Machine-learning estimates, not calculations

B in interstitial configuration in the +1 charge state in Ga2O3 (β-phase) was studied in ML-estimated r2SCAN, where its migration enthalpy equals 1.15 eV.
The interstitial N atom carrying total charge +1 in BeO (P63mc) (wurtzite) was studied in ML-predicted HSE06, where its migration barrier equals 2.5 eV.
Within estimated r2SCAN, Sc(i) [+3] in Y2O3 (Ia-3) (bixbyite) is found to have a rate-limiting migration barrier of 1.74 eV.
Within estimated r2SCAN, interstitially diffusing As with charge +5 in La2O3 (hexagonal) is found to have a migration barrier of 1.99 eV.
Within estimated r2SCAN, Si(Al) diffusing via V(Al) with charge -2 in zinc-blende AlAs is found to have a hopping barrier for long-range diffusion of 2.37 eV.
Within ML-estimated r2SCAN, vacancy-mediated Re diffusion in InP (F-43m) (zinc-blende, on In's site, paired with a vacancy of In, charge +1) is found to have a kinetic barrier to long-range diffusion of 2.24 eV.
Within estimated HSE06, Y_Si–V_Si pair in charge state -1 in SiC (3C) is found to have a migration barrier of 4.97 eV.
Mobile interstitial H, q = -1 in BAs (F-43m) (zinc-blende) was studied in surrogate r2SCAN, where its diffusion barrier equals 0.97 eV.
Within ML-estimated HSE06, Mo(i) in the 0 charge state in WSe2 (P63/mmc) (bulk 2H) is found to have a diffusion barrier of 1.43 eV.
The +2 state of the W_Cd-V_Cd pair in CdTe (zinc-blende) was studied in ML-r2SCAN, where its migration energy equals 1.78 eV.
Interstitial Mn atoms [+1] in TiO2 (rutile) was studied in ML-predicted r2SCAN, where its migration barrier equals 1.16 eV.
The C_Ti–V_Ti complex in hcp Ti was studied in ML-r2SCAN, where its diffusion barrier equals 1.64 eV.
Interstitial Se carrying total charge -2 in LiTaO3 (R3c) (rhombohedral) was studied in surrogate r2SCAN, where its hopping barrier for long-range diffusion equals 1.19 eV.
Interstitial boron diffusion in Si2N2O (Cmc21) (orthorhombic, charge +1) was studied in ML-predicted r2SCAN, where its migration energy equals 1.52 eV.
The 0 state of interstitial Ta in germanium was studied in ML-HSE06, where its kinetic barrier to long-range diffusion equals 1.88 eV.
Within ML-r2SCAN, mobile interstitial W [0] in zinc-blende ZnTe is found to have an energy barrier for diffusion (excluding formation) of 1.07 eV.